{"compound": "Ti4Ir2RhZn intermetallic", "space_group": "R-3m", "method": "ML-r2SCAN meta-GGA", "elastic constant (C11) [GPa]": 291}
{"compound": "Ti2PSe", "space_group": "Pnma", "method": "ML-r²SCAN+rVV10", "elastic constant (C11) [GPa]": 203}
{"compound": "Ta6RuGa intermetallic", "space_group": "Pm-3", "method": "ML-r2SCAN meta-GGA", "elastic constant (C11) [GPa]": 416}
{"compound": "Mg4CoAs (magnesium cobalt arsenide)", "space_group": "R3", "method": "ML-r2SCAN meta-GGA", "elastic constant (C11) [GPa]": 100}
{"compound": "SrPd2Ge2 (strontium palladium germanide)", "space_group": "P4/nmm", "method": "ML-r2SCAN meta-GGA", "elastic constant (C11) [GPa]": 140}
{"compound": "Ba6Sr3Mg3Pt2Rh3", "space_group": "R3m", "method": "ML-r2SCAN meta-GGA", "elastic constant (C11) [GPa]": 43}
{"compound": "VWCrMg intermetallic", "space_group": "F-43m", "method": "ML-r2SCAN meta-GGA", "elastic constant (C11) [GPa]": 224}
{"compound": "SrFeMg intermetallic", "space_group": "Imma", "method": "ML-r2SCAN meta-GGA", "elastic constant (C11) [GPa]": 66}
{"compound": "Ho4PdAl12", "space_group": "Im-3m", "method": "ML-r2SCAN meta-GGA", "elastic constant (C11) [GPa]": 184}
{"compound": "Ba7MgZn4 intermetallic", "space_group": "I4/mmm", "method": "ML-r2SCAN meta-GGA", "elastic constant (C11) [GPa]": 32}
{"compound": "Mg5Ni9P7 (magnesium nickel phosphide)", "space_group": "P-6", "method": "ML-r2SCAN meta-GGA", "elastic constant (C11) [GPa]": 231}
{"compound": "Y2MgTl3 intermetallic", "space_group": "Cmmm", "method": "ML-r2SCAN meta-GGA", "elastic constant (C11) [GPa]": 86}
{"compound": "BeCl2", "space_group": "I41/acd", "method": "ML-r2SCAN meta-GGA", "elastic constant (C11) [GPa]": 21}
{"compound": "TcSbO2F8", "space_group": "C2/c", "method": "ML-r²SCAN+rVV10", "elastic constant (C11) [GPa]": 35}
{"compound": "Zr6NbTe2Mo2Pd6", "space_group": "C2/m", "method": "ML-r2SCAN meta-GGA", "elastic constant (C11) [GPa]": 197}
{"compound": "MgNiRhZn intermetallic", "space_group": "P-6", "method": "ML-r2SCAN meta-GGA", "elastic constant (C11) [GPa]": 212}
{"compound": "C6H12N5NaO5", "space_group": "P-1", "method": "ML-r²SCAN+rVV10", "elastic constant (C11) [GPa]": 34}
{"compound": "Sn2Se", "space_group": "I41/amd", "method": "ML-r²SCAN+rVV10", "elastic constant (C11) [GPa]": 89}
{"compound": "Tl3In3Te7Se6", "space_group": "P21/c", "method": "ML-r²SCAN+rVV10", "elastic constant (C11) [GPa]": 41}
{"compound": "Sr6MgCu2 intermetallic", "space_group": "Immm", "method": "ML-r2SCAN meta-GGA", "elastic constant (C11) [GPa]": 32}
{"compound": "Ta3MnZn2Ni intermetallic", "space_group": "P1", "method": "ML-r2SCAN meta-GGA", "elastic constant (C11) [GPa]": 286}
{"compound": "ScTiMnCoC3", "space_group": "P-6m2", "method": "ML-r2SCAN meta-GGA", "elastic constant (C11) [GPa]": 409}
{"compound": "TbMgAg4 intermetallic", "space_group": "F-43m", "method": "ML-r2SCAN meta-GGA", "elastic constant (C11) [GPa]": 113}
{"compound": "YZnIr intermetallic", "space_group": "F-43m", "method": "ML-r2SCAN meta-GGA", "elastic constant (C11) [GPa]": 151}